* non-crystalline (La2O3)0.31(HfO2)0.413(Ta2O5)0.198(Al2O3)0.079: ML-r²SCAN+rVV10 (remark: a learned potential made the glass) formation energy -3.6 eV atom⁻¹
* non-crystalline (HfO2)0.875(Al2O3)0.042(ZrO2)0.083: ML-r²SCAN+rVV10 (remark: a learned potential made the glass) formation energy -3.7 eV atom⁻¹
* amorphous Sb7Te71Se22: ML-r²SCAN+rVV10 (remark: a learned potential made the glass) formation energy 0.1 eV atom⁻¹
* amorphous Ta43Si30Hf27 oxide: ML-r²SCAN+rVV10 (remark: a learned potential made the glass) formation energy -3.2 eV atom⁻¹
* non-crystalline Ge58Sb39Te3: ML-r²SCAN+rVV10 (remark: a learned potential made the glass) formation energy 0.2 eV atom⁻¹
* non-crystalline Cr42Si34H24 (mass density 2.053 g cm⁻³): ML-r²SCAN+rVV10 (remark: a learned potential made the glass) formation energy 0.2 eV atom⁻¹
* non-crystalline Ge32Te44S24: ML-r²SCAN+rVV10 (remark: a learned potential made the glass) formation energy -0.1 eV atom⁻¹
* non-crystalline Si35C65 (at.%, mass density 1.587 g cm⁻³): ML-r²SCAN+rVV10 (remark: a learned potential made the glass) formation energy 0.6 eV atom⁻¹
* melt-quenched amorphous Zr₀.₈₉Sc₀.₁₁O₁.₉₄: ML-r²SCAN+rVV10 (remark: a learned potential made the glass) formation energy -3.7 eV atom⁻¹
* non-crystalline (Nb2O5)0.44(Bi2O3)0.31(Al2O3)0.25: ML-r²SCAN+rVV10 (remark: a learned potential made the glass) formation energy -2.6 eV atom⁻¹
* a-Co66Zr29P5: ML-DFT-r2SCAN (remark: a learned potential made the glass) formation energy -0.2 eV atom⁻¹
* non-crystalline (TiO2)0.53(GeO2)0.47: ML-r²SCAN+rVV10 (remark: a learned potential made the glass) formation energy -2.5 eV atom⁻¹
* a-Fe57Co15B28: ML-DFT-r2SCAN (remark: a learned potential made the glass) formation energy 0.0 eV atom⁻¹
* amorphous Ta85Ba15 oxide: ML-r²SCAN+rVV10 (remark: a learned potential made the glass) formation energy -3.1 eV atom⁻¹
* amorphous C66Ta32H2 at 2.629 g/cm³: ML-r²SCAN+rVV10 (remark: a learned potential made the glass) formation energy 0.1 eV atom⁻¹
* non-crystalline Sn7Ge2S91: ML-r²SCAN+rVV10 (remark: a learned potential made the glass) formation energy 0.0 eV atom⁻¹